Surrogate-model predictions for materials that may not exist

Y₂ZnSiN₄ (I4̄2m) by ML-r2SCAN meta-GGA => isotropic average of the lattice thermal conductivity tensor at 300 K without isotopic disorder (phonon Boltzmann equation, r2SCAN meta-GGA) 6.7 W/(m K)
LaGeF₇ (P2₁/c), at a temperature of 300 K by ML-r2SCAN meta-GGA => phonon thermal conductivity of the isotopically pure crystal 1.73 W/(m K)